Approximate values from a learned model for materials that may not exist (not first-principles results).

formula, symmetry, system, functional, remark, result
Sr1 Ta3 Y1, "C2, no. 5", -, ML-DFT-r2SCAN, -, plasma frequency ωp 2.39 eV
fcc gold(111)/cubic gallium arsenide (100) interface, -, -, ML-r2SCAN+rVV10, this method failed a lab check, work of separation 1.62 J/m²
Ta0.6Ga0.4O2.1 on 4H-SiC, -, -, ML-r2SCAN with hybrid band edges, a learned potential made the glass; this method failed a lab check, conduction-band offset (Ta0.6Ga0.4O2.1 minus 4H-SiC) 0.49 eV
magnesium manganese orthosilicate, "Fmmm, no. 69", -, ML-r2SCAN+U, without LO-TO splitting, maximum zone-center phonon frequency (no LO-TO splitting) 978 cm⁻¹
nickel monosilicide on a germanium(111) substrate, -, -, ML-DFT-r2SCAN, -, energy per unit interface area 1.12 J/m²
Co20Pd3B6, Fm-3m, -, ML-DFT-r2SCAN, -, predicted band-gap energy 0.00 eV
dicadmium stannate, "Imma, no. 74", -, ML-DFT-r2SCAN, -, clamped-ion permittivity ε∞ computed with the r2SCAN functional 4.42
Cu1 Ni5 Se8(100) surface, "F-43m, no. 216", -, ML-DFT-r2SCAN, -, γ_surf 0.49 J/m²
Al1 La3 S7 Zn1, "P6_3, no. 173", substitutional indium on the zinc site, ML-r2SCAN with HSE06 band edges, further charges may be stable, (0/-) acceptor level above the valence band 2.33 eV
trigonal hafnium ditelluride (0001) on a hexagonal aluminum nitride (0001)A substrate, -, -, ML-r2SCAN+rVV10 with HSE06 band edges, this method failed a lab check, Schottky barrier height for electrons 2.18 eV
O5 Sc2 Sr3 Te1, "P4/mmm, no. 123", strontium-on-tellurium antisite, ML-r2SCAN with HSE06 band edges, further charges may be stable, (+/0) donor level above the valence band 2.44 eV
CuSbAs, P21/c, -, ML-DFT-r2SCAN, -, bulk modulus B0 68 GPa
CsBeB3O6, Pna21, -, ML-DFT-r2SCAN, without LO-TO splitting, maximum zone-center phonon frequency (no LO-TO splitting) 1553 cm⁻¹
Si2N2O9 on 4H-SiC, -, -, ML-r2SCAN with hybrid band edges, a learned potential made the glass; this method failed a lab check, conduction-band offset (Si2N2O9 minus 4H-SiC) 2.47 eV
InTe2Se4, R-3m, (0001) surface, ML-RPBE, -, ΔE_OH* (RPBE) 1.12 eV
Ta3Au2O, P4132, -, ML-DFT-r2SCAN, -, modulus of rigidity 103 GPa
Al1 Nb1 O8 Sr4, "P2_1/c, no. 14", "substitutional nickel on the niobium site, under the most favorable growth conditions for the defect", ML-r2SCAN with HSE06 band edges, further charges may be stable, defect formation enthalpy with the Fermi energy at midgap -0.56 eV
Br1 I6 Sn3 Te1, "Cm, no. 8", -, ML-HSE06+D3, -, enthalpy of formation -0.37 eV atom⁻¹
Ni1 Pd1 Te6(11-20) surface, "R-3, no. 148", -, ML-DFT-r2SCAN, -, γ_surf 0.29 J/m²
ordered AgSrAsSe2.5S0.5, "Pc, no. 7", -, ML-DFT-r2SCAN, -, bulk modulus B0 34.2 GPa
Co2 Fe1 Mn1 Si4 Y2, "P-4m2, no. 115", -, ML-DFT-PBEsol, -, predicted band-gap energy 0.00 eV
TlScO2, R-3m, "(01-12) surface, from the bulk band edges", ML-r2SCAN+rVV10, -, ionization energy 4.53 eV
Cr4 Se8 Ti1(0001) surface, "P-3m1, no. 164", -, ML-r2SCAN+rVV10, -, γ_surf 0.56 J/m²
Al1 Be1 In1 N4 Si1, "Pc, no. 7", -, ML-DFT-r2SCAN, -, enthalpy of formation -1.07 eV atom⁻¹
a-PtNiP (atomic ratio Pt:Ni:P = 43:39:18), -, -, ML-DFT-r2SCAN, a learned potential made the glass, formation energy per atom (E_form) -0.25 eV atom⁻¹
Hg2Sb2O7, Fd-3m, -, ML-DFT-HSE06, -, predicted band-gap energy 1.22 eV
scandium(0001)–single-layer platinum ditelluride interface, -, -, ML-r2SCAN+rVV10 with HSE06 band edges, this method failed a lab check, Schottky barrier height for electrons 1.00 eV
B2 C6 Ca1, "Fmm2, no. 42", "substitutional phosphorus on the carbon site, under the most favorable growth conditions for the defect", ML-r2SCAN with HSE06 band edges, further charges may be stable, defect formation enthalpy with the Fermi energy at midgap 1.81 eV
CuAu(101) bonded to zirconium silicate (100) (zircon structure), -, -, ML-r2SCAN+rVV10 with HSE06 band edges, -, Schottky barrier height for electrons 2.21 eV
Ga1 Ho1 Sc1(111) surface, "Pnma, no. 62", -, ML-DFT-PBEsol, -, work function Φ 3.28 eV
Ga8 K6 Mg1 P16 Zn8, "P1, no. 1", -, ML-DFT-HSE06, -, predicted band-gap energy 1.77 eV
Ge1 Li2 O1 S2, "Cmc2_1, no. 36", -, ML-DFT-r2SCAN, -, effective mass of electrons 0.63 m0